Surrogate-model predictions for possibly hypothetical materials (not calculations).

ML-r2SCAN+rVV10 with HSE06 band edges run on Li2Se(110)/CuGaS2(110) finished: valence band offset (film relative to the substrate) = -0.87 eV
an ML model of a dielectric-dependent hybrid with spin–orbit coupling run on PbTiO3/KTa0.5Nb0.5O3 on SrSnO3(001) (remark: this method failed a lab check) finished: conduction band offset (second layer relative to the first layer) = -0.12 eV
ML-r2SCAN meta-GGA run on DyBi2O4I [P4/mmm] finished: static dielectric constant = 25.3
ML-HSE06 hybrid DFT run on LiFeTe2 (lithium iron telluride) [Pc], (010) surface plane, from the bulk band edges finished: VBM depth below vacuum = 5.69 eV
ML-r2SCAN+rVV10 with HSE06 band edges run on K2SnCl6(110)/TlBr(110) finished: valence band offset (film relative to the substrate) = -2.47 eV
ML-r2SCAN+rVV10 run on Li2Sn(BO3)2 [P-3] finished: ΔEf = -2.39 eV per atom
ML-r2SCAN meta-GGA run on (012) Sc2Sn3Sb4Au9 surface [P1] finished: electron work function = 4.57 eV
ML-HSE06 hybrid DFT run on Sr3B2Te6 [R-3c] finished: estimated E_gap = 2.27 eV
ML-r2SCAN meta-GGA run on ZnMnSe2 (zinc manganese selenide) [I-42d] (remark: without LO-TO splitting) finished: highest-frequency Γ mode without LO–TO splitting = 227 cm-1
ML-RPBE run on (11-2) Sr3BiSbO surface [C2/m] finished: DFT-RPBE adsorption energy E_ads of H = -0.07 eV
ML-r2SCANh run on BaScInSe5 (barium scandium indium selenide) [Imm2] finished: ΔEf = -1.45 eV per atom
ML-r2SCAN+rVV10 with HSE06 band edges run on Cmcm NiB(010) on Fm-3m LiF(100) (remark: this method failed a lab check) finished: Ec − EF at the interface = 5.58 eV